Neural-network predictions for possibly hypothetical materials (not simulated directly).

Os(0001) on YTaO4(−111) (M′-fergusonite structure) was studied in ML-r2SCAN+rVV10 with HSE06 band edges, where its electron barrier height equals 2.14 eV.